Surrogate-model predictions

polar orthorhombic HfO2 [Pca21], Zr_Hf substitutional defect directly beside one W atom in place of a host Hf atom by ML-estimated HSE06 => neutral complex dissociation energy 0 eV
zinc-blende ZnSe, Mn_Zn–V_Zn pair [+1] by ML-r2SCAN => energy barrier for diffusion (excluding formation) 1.65 eV
Hf0.5Zr0.5O2 in hafnia's polar orthorhombic form, with Hf and Zr in alternate (001) planes, La on the Zr sublattice as a nearest neighbour of a vacant Zr site by ML-estimated HSE06 => charge-conserving binding energy for La_Zr(-1) + v_Zr(-4) → La_Zr–v_Zr(-5) -0.14 eV
diamond-cubic Ge, nearest-neighbor pair of an extra, interstitial C atom and In on the Ge site by surrogate HSE06 => binding energy (positive if they attract) (In_Ge(-1) + C_i(0) → In_Ge–C_i(-1)) 0.47 eV